Rough figures, taken from calculations and perturbed at random

{"formula": "silicon", "case": "defect pair of a carbon interstitial and an arsenic substitutional (Cᵢ–As_{Si})", "xc": "approximate HSE", "binding energy ((As_{Si}–Cᵢ)• from As_{Si}• + Cᵢ×, positive = bound) [eV]": 0.49}
{"formula": "monoclinic HfO2", "sg": "P21/c", "case": "In on Hf's site next to In on Hf's site", "xc": "approximate HSE", "binding energy ((In_{Hf}–In_{Hf})′′ from In_{Hf}′ + In_{Hf}′, positive = bound) [eV]": -0.2}